Machine-learning estimates, not calculations

| compound | space group | system | method | remark | charge-state transition level (-1/-2) referenced to the VBM [eV] |
|---|---|---|---|---|---|
| HfO2 | Pca21 | Lu on Hf's site next to Se on O's site | ML-predicted DFT-HSE06 | shallow levels aren't counted | 5.88 |